formula & method & density ρ [g/cm³] \\
\hline
a-Si$_{0.47}$Y$_{0.45}$Mg$_{0.08}$O$_{1.7}$ & an ML model of a learned potential & 3.8 \\
a-As10Ge22Se54Si14 & an ML model of a learned potential & 4.0 \\